# A fitted model's guesses (not calculations)

Within ML-DFT (r2SCAN), Sr$_{6}$Y$_{3}$Mg$_{20}$Zn$_{4}$As$_{9}$ (Amm2, #38) is found to have a DOS(E$_{F}$) (with SOC) of 0.194 per eV per atom. Y$_{4}$RhIr$_{2}$ (C2/m, #12) was studied in ML-DFT (r2SCAN), where its DOS(E$_{F}$) (with SOC) equals 0.541 per eV per atom. Within ML-DFT (r2SCAN), Sr$_{4}$Zn$_{8}$As$_{2}$Pt$_{2}$Au$_{3}$ (Pmn2$_{1}$, #31) is found to have a DOS(E$_{F}$) (with SOC) of 0.328 per eV per atom. Ti3Al16CoN20 (I4/m) was studied in ML-DFT (r2SCAN), where its DOS(E$_{F}$) (with SOC) equals 0.070 per eV per atom.